crystal  symmetry  system  method  remark  result
monoclinic CrGeO4  C2/m  -  ML-HSE06 hybrid DFT  -  predicted band gap Eg 1.40 eV
orthorhombic Y2PtGe (102)  Amm2  -  ML-r2SCAN meta-GGA  -  work function 3.63 eV
Si3Sc3Sb4  Cm  -  ML-r2SCAN meta-GGA  -  formation energy -0.50 eV atom⁻¹
orthorhombic KMoSbO6  Ima2  -  ML-r2SCAN meta-GGA  -  electron band mass 3.3 m_e
83.7HfO2-11Al2O3-5.2Sc2O3 glass (mol%)  -  -  ML-r2SCAN with HSE06's shift  a learned potential made the glass; this method failed a lab check  predicted Tauc gap 5.55 eV
glassy W51B38Ti11  -  -  ML-r2SCAN meta-GGA  a learned potential made the glass  density 13.95 g cm⁻³
chalcopyrite magnesium germanium arsenide  -  point defect In_Mg  an ML model of the study of a defect (r2SCAN, against HSE06's band edges)  further charges may be stable  ΔEf of the defect at midgap under optimal growth conditions for its formation 0.33 eV
B1 HoS (100) on a hexagonal MoS2 (0001) substrate  -  -  ML-r2SCAN+rVV10 with HSE06 band edges  this method failed a lab check; 4f levels left out  n-SBH 0.42 eV